Crystal  Symmetry  Method  Bulk modulus (K) [GPa]
Sr5MgTa12Co18Si2  R32  ML-r2SCAN  111
monoclinic La3Se3Br2ClO9  P21  ML-r2SCAN  47
tetragonal LaRhCuIn2 intermetallic  P4/nmm  ML-r2SCAN  86
NiAu2InO6  C2/c  ML-r2SCAN+U  133